# Machine-learning estimates

Crystal, Space group, Method, Phonon free energy F_ph(50 K) [meV per atom]
MgInLuF6, P312, ML-r²SCAN, 43.5